Approximate values from a learned model for real and hypothetical materials:

crystal & theory & remark & work of separation [J/m²] \\
\hline
P3221 SiO2(01-11) on P3121 GaPO4(10-10) & ML-r2SCAN+rVV10 & this method failed a lab check & 1.81 \\
orthorhombic CaAg (111)/cubic NdSe (100) & ML-r2SCAN+rVV10 & this method failed a lab check & 0.99 \\